Estimated by a model fitted to DFT

According to ML-HSE06, Y on Hf's site next to interstitial Li in monoclinic HfO2 (P21/c) has an E_bind for (Y_Hf-Li_i)^{0} formed from Y_Hf^{1-} + Li_i^{1+} (> 0 is attractive) of 0.32 eV.